Estimated by a model fitted to DFT

Task: estimate the ML-predicted HSE06 result for As migration by the interstitial mechanism in LaAlO3 [R-3c] (rhombohedral, charge -1).
Answer: migration barrier 1.11 eV

Q: What does surrogate r2SCAN give for migration of the Te_{N}–V_{N} pair in WC-type tantalum(III) nitride [P-6m2, hexagonal]?
A: The migration barrier is 5.47 eV.

Task: estimate the ML-predicted HSE06 result for migration of the Ta_{Ga}–V_{Ga} pair in β-gallia [C2/m, monoclinic] (q=-1).
Answer: migration barrier 2.73 eV

Task: estimate the surrogate r2SCAN result for C_{i} diffusion in gallium(III) antimonide (q=+2).
Answer: migration barrier 0.77 eV

Q: What does estimated r2SCAN give for Cr migration by the interstitial mechanism in Si [Fd-3m] (diamond-cubic, charge +2)?
A: The migration barrier is 0.86 eV.

Task: estimate the ML-estimated r2SCAN result for migration of the Ta_{B}–V_{B} pair in zinc-blende boron monoarsenide [F-43m, cubic] (q=-1).
Answer: migration barrier 3.78 eV

Q: What does ML-predicted r2SCAN give for migration of the In_{Si}–V_{Si} pair in 3C-carborundum [F-43m, cubic] (q=-1)?
A: The migration barrier is 4.85 eV.

Task: estimate the surrogate HSE06 result for H_{i} diffusion in bulk 2H-molybdenum(IV) sulfide [P6_3/mmc, hexagonal] (q=-1).
Answer: migration barrier 0.74 eV

Q: What does surrogate HSE06 give for P_{i} diffusion in zinc monoxide (q=-1)?
A: The migration barrier is 1.17 eV.

Q: What does estimated r2SCAN give for Ti_{i} diffusion in gallium mononitride (q=+4)?
A: The migration barrier is 1.66 eV.

Q: What does ML-r2SCAN give for Se_{i} diffusion in rhombohedral lithium metatantalate [R3c, rhombohedral] (q=-2)?
A: The migration barrier is 1.13 eV.

Q: What does estimated r2SCAN give for Cl_{i} diffusion in germanium (q=-1)?
A: The migration barrier is 1.08 eV.